Machine-learning estimates, not calculations

surrogate HSE06 predicts that interstitial Ni (Ni_i) diffusion in 3C-SiC (singly positive) has a migration barrier of 1.94 eV.